Surrogate-model predictions

| compound | symmetry | system | functional | result |
|---|---|---|---|---|
| 4H-SiC | P63mc | Mg on Si's site next to interstitial vanadium (V, which isn't a vacancy) | ML-DFT-HSE06 | binding energy (positive if they attract) (Mg_Si(0) + vanadium_i(+2) → Mg_Si–vanadium_i(+2)) 2.47 eV |
| monoclinic ZrO2 | P2_1/c | O–Lu defect pair (O(i)–Lu(Zr)) | ML-predicted DFT-HSE06 | binding energy (positive if they attract) (between neutral defects) 0.97 eV |
| wurtzite AlN | P63mc | Ga on Al's site next to interstitial Be | ML-DFT-HSE06 | binding energy (positive if they attract) (Fermi level at the conduction band's bottom) 0.22 eV |
| corundum (Al2O3) | - | C–Be defect pair (C(Al)–Be(Al)) | ML-estimated DFT-HSE06 | binding energy (positive if they attract) (Fermi level at the conduction band's bottom) 0 eV |
| monoclinic HfO2 | - | F–As defect pair (F(i)–As(O)) | estimated DFT-HSE06 | binding energy (positive if they attract) (As_O(-1) + F_i(-1) → As_O–F_i(-2)) 0.27 eV |
| Si | - | Pd–Mo defect pair (Pd(Si)–Mo(Si)) | ML-estimated DFT-HSE06 | binding energy (positive if they attract) (Mo_Si(+2) + Pd_Si(0) → Mo_Si–Pd_Si(+2)) 0.84 eV |
| monoclinic Ga2O3 | - | Li–F defect pair (Li(i)–F(i)) | estimated DFT-HSE06 | binding energy (positive if they attract) (F_i(0) + Li_i(+1) → F_i–Li_i(+1)) 0.37 eV |
| anatase (TiO2) | - | In–Be defect pair (In(Ti)–Be(Ti)) | estimated DFT-HSE06 | binding energy (positive if they attract) (Be_Ti(+1) + In_Ti(0) → Be_Ti–In_Ti(+1)) 0.88 eV |
| wurtzite GaN | P63mc | Al on Ga's site next to Cl on N's site | ML-DFT-HSE06 | binding energy (positive if they attract) (between neutral defects) 0.15 eV |
| β-Si3N4 | - | O–Zr defect pair (O(i)–Zr(Si)) | ML-predicted DFT-HSE06 | binding energy (positive if they attract) (between neutral defects) 0.95 eV |
| ordered Hf0.5Zr0.5O2 | Pc | Na–Mg defect pair (Na(Hf)–Mg(Hf)), an ordered alloy | ML-estimated DFT-HSE06 | binding energy (positive if they attract) (between neutral defects) 1.47 eV |
| rutile SnO2 | P42/mnm | Ge on Sn's site next to a vacancy of Sn | ML-estimated DFT-HSE06 | binding energy (positive if they attract) (Ge_Sn(0) + v_Sn(-1) → Ge_Sn–v_Sn(-1)) 0.57 eV |